Surrogate-model predictions

formula  space group  system  method  binding energy (positive if they attract) (La_Hf(-1) + Co_i(+2) → La_Hf–Co_i(+1)) [eV]
monoclinic HfO2  P21/c  interstitial Co beside a La_Hf substitution  estimated HSE06  0.72